Output of a DFT surrogate for possibly hypothetical materials (not simulated directly)

formula  symmetry  functional  mh [m_0]
Na3CoH6  C2/m  ML-r²SCAN  42
C2H8B2F6NaNO  Cmcm  ML-r2SCAN+rVV10  12.7
BaMnPuO6  C2  ML-r²SCAN  9.5
Pb2TiF8  Pbcm  ML-r²SCAN  2.20
Ag3TaS4  P-43m  ML-r2SCAN+rVV10  0.88
LaMgFe5CoO12  Pna21  ML-r2SCAN+U  3.6
half-Heusler NbIrSn  -  ML-r²SCAN  0.72
Cu7P12Se9Cl7  P-62c  ML-r²SCAN  2.66